crystal	space group	theory	largest spin moment within a sphere [μB]
cubic Sc<sub>3</sub>Cr<sub>3</sub>Ga<sub>3</sub>B<sub>8</sub>Os<sub>2</sub>Ru<sub>3</sub>	F-43m	ML-r2SCAN	2.18